Machine-learning estimates, not calculations

When a Pbcn W2C(010)/Pnma GdAlO3(110) junction is calculated with ML-estimated r2SCAN+rVV10 (remark: this method failed a lab check: work of separation), the work of separation (WoS) is 2.6 J/m².
When P4/mcc NbTe4(100) on Pm-3m MgAg(100) is calculated with ML-estimated r2SCAN+rVV10, the work of separation (WoS) is 1.6 J/m².
We ran ML-estimated r2SCAN+rVV10 on a CoAl(110) coating on FeB-structured TiB(101) (remark: this method has passed no lab check, and failed one on pairs that react) and found that its interfacial cleavage energy is 3.44 J/m².
We ran ML-estimated r2SCAN+rVV10 on a P21/c MoO2(100)/P63/mmc K3P(0001) junction (remark: this method failed a lab check: work of separation) and found that its work of separation (WoS) is 0.64 J/m².
We ran ML-estimated r2SCAN+rVV10 on a Fm-3m Al(111)/P-31m Li2ZrF6(10-10) junction (remark: this method failed a lab check: work of separation) and found that its work of separation (WoS) is 0.18 J/m².
We ran ML-estimated r2SCAN+rVV10 on Cmcm BaPd(010) on Cmcm NiB(010) and found that its work of separation (WoS) is 1.38 J/m².
When a Pm-3m SrMg(111)/4H SiC(0001)A junction is calculated with ML-estimated r2SCAN+rVV10 (remark: this method failed a lab check: work of separation), the work of separation (WoS) is 3.18 J/m².
We ran ML-estimated r2SCAN+rVV10 on Fm-3m Th(110) on Cmcm TiSi2(021) and found that its work of separation (WoS) is 2.88 J/m².
We ran ML-estimated r2SCAN+rVV10 on a P-6m2 NbN(10-10)/I41md TaAs(101) junction and found that its work of separation (WoS) is 2.12 J/m².
We ran ML-estimated r2SCAN+rVV10 on a Pm-3m LiTl(111)/R-3m Y2C(0001) junction and found that its work of separation (WoS) is 1.8 J/m².
We ran ML-estimated r2SCAN+rVV10 on R32 Ni3Se2(10-11) on Pm-3m SrMg(100) and found that its work of separation (WoS) is 2.53 J/m².
When a Pm-3m AuZn(111)/Pm-3m Na3OCl(100) junction is calculated with ML-estimated r2SCAN+rVV10 (remark: this method failed a lab check: work of separation), the work of separation (WoS) is 1.42 J/m².
When a Pbca ZnSb(100)/Fm-3m KF(100) junction is calculated with ML-estimated r2SCAN+rVV10, the work of separation (WoS) is 0.15 J/m².
When P6/mmm YGa2(11-20) on F-43m ZnTe(111)B is calculated with ML-estimated r2SCAN+rVV10 (remark: this method failed a lab check: work of separation), the work of separation (WoS) is 1.12 J/m².
We ran ML-estimated r2SCAN+rVV10 on a Pm-3m HoTl(100)/Fd-3m ZrMo2(110) junction and found that its work of separation (WoS) is 3.53 J/m².
When a Pm-3m Ti3InN(100)/Im-3m Ir3Ge7(100) junction is calculated with ML-estimated r2SCAN+rVV10, the work of separation (WoS) is 3.18 J/m².
When a P63/mmc Ru2B3(10-10)/Im-3m Na(110) junction is calculated with ML-estimated r2SCAN+rVV10, the work of separation (WoS) is 1.7 J/m².
We ran ML-estimated r2SCAN+rVV10 on P4/mbm Hf3Ge2(111) on P-3m1 Nd2O2Se(01-11) (remark: this method failed a lab check: work of separation) and found that its work of separation (WoS) is 1.63 J/m².
When a Fm-3m ThO2(110)/Pnma Sn2S3(101) junction is calculated with ML-estimated r2SCAN+rVV10, the work of separation (WoS) is 0.53 J/m².
We ran ML-estimated r2SCAN+rVV10 on a P63/mmc Ti2InN(0001)/R-3m Sr2NI(0001) junction (remark: this method failed a lab check: work of separation) and found that its work of separation (WoS) is 0.73 J/m².
We ran ML-estimated r2SCAN+rVV10 on Fdd2 PtF4(010) on R-3c IrF3(01-12) and found that its work of separation (WoS) is 1.35 J/m².
We ran ML-estimated r2SCAN+rVV10 on a Pm-3m YAg(100)/C2221 Y3TaO7(100) junction (remark: this method failed a lab check: work of separation) and found that its work of separation (WoS) is 2.15 J/m².
When a Fm-3m Ac(110)/P21/c MoO2(010) junction is calculated with ML-estimated r2SCAN+rVV10, the work of separation (WoS) is 2.37 J/m².
When P-62m Pd2Si(11-21) on I4/mcm Ta5Ge3(110) is calculated with ML-estimated r2SCAN+rVV10, the work of separation (WoS) is 3.79 J/m².